Within an ML model of a learned potential, amorphous Si78Al22 oxynitride with 18% N is found to have a density of 2.49 g/cm³.
orthorhombic SrRu2GeN (#63) was studied in ML-r2SCAN, where its formation energy equals -0.49 eV/atom.